Machine-learning estimates, not calculations

{"compound": "P63/mmc Tb (10-11)/C2/m Lu2Si2O7 (010) junction", "method": "estimated r2SCAN+rVV10", "remark": "this method failed a lab check: work of separation", "work of separation [J/m²]": 1.7}
{"compound": "interface between Al (001) and scheelite-structured CaWO4 (112)", "method": "estimated r2SCAN+rVV10", "remark": "this method failed a lab check: a work of adhesion's change between two substrates", "work of separation [J/m²]": 0.6}
{"compound": "I4/mmm VNi3(112) on R-3m RbSmO2(10-14)", "method": "estimated r2SCAN+rVV10", "remark": "this method failed a lab check: work of separation", "work of separation [J/m²]": 1.3}
{"compound": "Pnma Sr3SiO (100)/I-43d Sc4C3 (110) junction", "method": "estimated r2SCAN+rVV10", "work of separation [J/m²]": 1.6}